Machine-learning estimates for known or invented materials

With ML-r²SCAN, we obtain for CuTa$_{6}$C$_{3}$S$_{6}$ (C2/m) a bulk elastic modulus of 106 GPa.
Calculations on Na4Ag2Sb3As3Cl12 (P1) with ML-r²SCAN yield a bulk elastic modulus of 13.3 GPa.